At the ML-r2SCAN+rVV10 level, Ga2 Sb1 Te4 in P4/nnc shows a shear modulus G of 17.3 GPa.